Within ML-DFT-r2SCAN, the (10-11) surface of Ca2RuGe3 (R-3m) is found to have a surface energy σ of 0.90 J m⁻².

LaY(BO3)2 (R-3, No. 148) was studied in ML-DFT-r2SCAN, where its bulk elastic modulus equals 131 GPa.

Within ML-DFT-r2SCAN, a neutral Ca vacancy in Ca5Cu6Sb4O17 (Cm, No. 8) (Ca-rich) is found to have an E_form of 6.80 eV.

Within ML-DFT-r2SCAN, the (010) surface of LaMg2B2 (Fddd) is found to have a work function of 3.14 eV.

HfMg(041) (Cmcm, No. 63) was studied in ML-DFT-PBEsol, where its work function equals 3.81 eV.

Within ML-DFT-r2SCAN, a neutral P vacancy in Mo3P (I-4, No. 82) (P-rich) is found to have an E_form of 3.32 eV.

La4V2O11 (R32, No. 155) was studied in ML-r2SCAN+D4, where its bulk elastic modulus equals 107 GPa.

The (113) surface of NaAlF4 (Cmcm) (from the bulk band edges) was studied in ML-DFT-HSE06, where its ionization potential equals 10.96 eV.

Within ML-r2SCAN+rVV10 with HSE06 band edges, a NdHg (100)/Ga3PO7 (11-20) Schottky contact (remark: this method failed a lab check; 4f levels left out) is found to have an Ec − EF at the interface of 0.58 eV.

Within ML-r2SCAN+rVV10, Rb2BaSrNb2S8 (P21/m, No. 11) is found to have an average electron effective mass of 1.88 m0.

Within ML-DFT-r2SCAN, PtSi64(211) (P-43m, No. 215) (from the bulk band edges) is found to have an ionization potential of 5.01 eV.

SrHfSi3O9 (P-6c2, No. 188) was studied in ML-DFT-r2SCAN, where its high-frequency dielectric constant ε∞ (r2SCAN) equals 2.77.

Within ML-DFT-r2SCAN, AcInO3 (P63cm) is found to have a high-frequency relative permittivity of 4.05.

Within ML-DFT-r2SCAN, La2Zr2O5Se2 (I4/mmm, No. 139) is found to have a high-frequency relative permittivity of 5.39.

Within ML-r2SCAN+D3, amorphous germanium-silicon-tellurium-selenium (4 at.% Ge, 18 at.% Si, 25 at.% Te and 53 at.% Se) (remark: a learned potential made the glass) is found to have an energy of formation (E_form) of -0.19 eV/atom.

Within ML-HSE06 + spin-orbit coupling, the InAlP (In fraction 0.75)–AlGaAs (Al fraction 0.6875) heterointerface (substrate: GaAs0.75Sb0.25(001)) (remark: this method failed a lab check) is found to have a CBM of Al0.6875Ga0.3125As relative to In0.75Al0.25P of 0.10 eV.